Machine-learning estimates, not calculations

Crystal	System	Theory	Remark	Result
zinc-blende BN	vacancy-mediated Ge diffusion on the B sublattice, charge state -2	ML-predicted HSE	-	migration barrier 3.74 eV
monoclinic HfO2	K-Si pair (KHf–SiHf)	ML-HSE	shallow levels aren't counted	E(3-/-) - E_VBM 2.09 eV